Approximate values from a learned model for materials that may not exist (not first-principles results)

ML-HSE06 predicts that K3Er2IrS6 [C2/m] has an electronic part of the relative permittivity (εel) of 5.1.

ML-HSE06+SOC gives the In0.8125Al0.1875As0.8125Sb0.1875/In0.25Ga0.75As0.3125Sb0.6875 heterojunction on In0.9375Al0.0625P(001) (remark: this method failed a lab check) a CBO (In0.25Ga0.75As0.3125Sb0.6875 − In0.8125Al0.1875As0.8125Sb0.1875) of 0.4 eV.

ML-HSE06+SOC predicts that the InxGa1−xAs (x = 0.5625)/GaAs1−xSbx (x = 0.25) heterojunction on InP(110) (remark: this method failed a lab check) has a CBO (GaAs0.75Sb0.25 − In0.5625Ga0.4375As) of 0.2 eV.

ML-r2SCAN gives C3 N10 Si3 Sn2 [R3c] (remark: without LO-TO splitting) an ω_max(Γ) of 2271 cm⁻¹.

ML-r2SCAN gives a neutral Pd vacancy in Ca3 Pd6 Sb5 [Pmmn] (Pd-rich chemical potentials) an E_form of 0.8 eV.

ML-r2SCAN+U predicts that Co1 Fe1 O6 Te1 [P-31c] has an average electron effective mass of 7 m₀.

ML-r2SCAN gives N1 Sb1 Sn2 [P6_3/mmc] (remark: without LO-TO splitting) an ω_max(Γ) of 498 cm⁻¹.

ML-PBEsol+SOC gives BaZnCu4Ge5P4 [R-3m] a bulk resistivity at room temperature of 45 uOhm cm.